A fitted model's guesses for materials that may not exist.

Calculations on non-crystalline Sb$_{8}$Se$_{44}$Si$_{25}$Te$_{23}$ with ML-r2SCAN with HSE06's shift (remark: a learned potential made the glass; this method failed a lab check) yield an estimated Tauc gap of 1.57 eV.
With ML-RPBE, we obtain for trigonal MgCu$_{14}$Mo$_{3}$Pt$_{3}$(20$\bar{2}$1) surface (space group P3) an adsorption energy of H by RPBE of -0.52 eV.
With ML-r²SCAN, we obtain for an isolated Fe solute atom in hexagonal Re (space group P6$_{3}$/mmc) a heat of solution from its element of 0.32 eV.
With ML-r2SCAN with HSE06 band edges, we obtain for GaN (10$\bar{1}$0) with a SrSi overlayer (remark: this method failed a lab check) an electron barrier of 0.81 eV.
With ML-r²SCAN, we obtain for triclinic BaSrYNbO$_{6}$ (space group P$\bar{1}$) (at T = 300 K) an isotopically pure lattice thermal conductivity of 1.84 W/(m K).
Calculations on Cs12Ti2Si2Ni25Sn6 (space group R-3m) with ML-r²SCAN yield a formation energy of -0.09 eV/atom.
Calculations on BaCaAg4Te4 (space group P-3m1) with ML-r²SCAN yield a hole mass of 0.47 m_e.
With ML-r2SCAN+rVV10 with HSE06 band edges, we obtain for ML MoSSe (Se side down) in contact with CoSi$_{2}$ (111) (remark: this method failed a lab check) an electron barrier of 1.41 eV.
Calculations on α-Ga$_{2}$O$_{3}$ (0001) with a TiNi overlayer with ML-r2SCAN with HSE06 band edges (remark: this method failed a lab check) yield an electron barrier of 0.00 eV.
With ML-r2SCAN+rVV10, we obtain for non-crystalline In$_{0.79}$Ti$_{0.13}$Sn$_{0.08}$O$_{1.605}$ (remark: a learned potential made the glass) a density of 6.54 g/cm³.
With ML-HSE06 + SOC, we obtain for the interface of MgS$_{1-x}$Se$_{x}$ (x = 0.4375) with Zn$_{0.9375}$Cd$_{0.0625}$S$_{0.8125}$Te$_{0.1875}$ on In$_{0.8125}$Ga$_{0.1875}$P(110) (remark: this method failed a lab check) an electron barrier from the first layer into the second of -0.72 eV.
With ML-r2SCAN with HSE06's shift, we obtain for non-crystalline W$_{0.57}$Zr$_{0.43}$O$_{x}$N$_{y}$ (N/(N+O) = 0.5) (remark: a learned potential made the glass; this method failed a lab check) an estimated Tauc gap of 2.93 eV.
Calculations on the K$_{3}$OI (110)/Rh (111) interface with ML-r2SCAN+rVV10 (remark: this method failed a lab check) yield a work of separation of 0.64 J/m².
Calculations on crystalline OsZr on amorphous HfSiO4 with 2 O/nm² between them with ML-r²SCAN (remark: a learned potential made the glass; this method failed a lab check) yield an effective work function of 4.02 eV.
With ML-r2SCAN+rVV10, we obtain for the NbGa$_{3}$ (001)/NiAl (110) interface (remark: this method failed a lab check) a work of separation of 2.92 J/m².
Calculations on N on S's site in Ge4S9 (space group Pca21) (in the growth that favours it most) with ML-r2SCAN+rVV10 with HSE06 band edges (remark: further charges may be stable) yield a formation energy with Fermi level in mid gap of 2.65 eV.
With ML-r²SCAN, we obtain for a film of crystalline Ru$_{3}$Sc on amorphous ZrO$_{2}$ (remark: a learned potential made the glass) a unrelaxed work of separation of 3.89 J/m².
With ML-r²SCAN, we obtain for orthorhombic W$_{4}$Mo(010) surface (space group Fmmm) a work function of 4.78 eV.
With ML-r²SCAN, we obtain for a-Fe$_{58}$Si$_{33}$Ta$_{9}$ (remark: a learned potential made the glass) a density of 7.78 g/cm³.
With ML-r²SCAN, we obtain for Zr2GeO6 (space group P42/mnm) (at 300 K) an isotopically pure lattice thermal conductivity of 7.3 W/(m K).
Calculations on monoclinic Al$_{3}$Zn$_{7}$Fe$_{9}$Mo$_{2}$O$_{28}$ (space group C2) with ML-r2SCAN+U (remark: without LO-TO splitting) yield a highest zone-center phonon of 708 cm-1.
Calculations on Lu2Y2C3 (space group I213) with ML-HSE yield an estimated band gap of 1.16 eV.
Calculations on GaAs (110) with a HfPt$_{3}$ overlayer with ML-r²SCAN yield an interface energy of 1.10 J/m².
With ML-r2SCANh, we obtain for SrSi2O5 (space group P-1) an estimated band gap of 6.46 eV.